Rough figures, taken from calculations and perturbed at random

approximate HSE06 run on monoclinic HfO2, substitutional fluorine on the oxygen sublattice next to indium on the hafnium site finished: binding energy (positive if they attract) (F_O(+1) + In_Hf(0) → F_O–In_Hf(+1)) = 0.35 eV